Predictions of a model fitted to DFT for known or invented materials

We ran ML-r2SCAN+rVV10 on GaAlEr2Sr6O12 (P2_1/c) and found that its bulk modulus B is 111 GPa. We ran ML-r2SCAN+rVV10 on KErS2(10-14) deposited on ZnSe(110) (remark: this method failed a lab check) and found that its W_sep is 0.54 J m-2. When IrCa2O4 (C2/c) is calculated with ML-r²SCAN, the bulk modulus B is 126 GPa. When amorphous Ni60La40 oxide is calculated with ML-r²SCAN (remark: a learned potential made the glass), the static relative permittivity is 19.0.